Estimates, from a fitted model

ML-estimated forbidden gap [eV]
Mg$_{0.44}$Ni$_{0.56}$O: 4.15
Rb$_{2}$Ge$_{3}$HgSe$_{8}$: 2.15
Li$_{2}$AgPSe$_{4}$: 2.15
Cs$_{4}$La$_{9}$Cu$_{3}$S$_{17}$: 2.41
TlIn$_{5}$S$_{8}$: 2.01
LuHgGeS$_{4}$: 2.66
Ba2Ge3Se: 0.82
Al$_{2}$TlAgSe$_{4}$ [No. 122]: 2.19
MgMo1.94Ru0.06O4: 1.81
CuBi$_{0.92}$Sb$_{0.08}$SCl$_{2}$: 1.31
NbPO: 1.05
CdF1.98H0.02: 6.88
Hg$_{0.06}$Cd$_{0.94}$I$_{2}$: 3.23
BaCaZnMoO$_{6}$: 2.74
Li0.3Sr1.7MnWO6 [Fm-3m]: 2.42
Cd0.88Be0.12Te: 1.77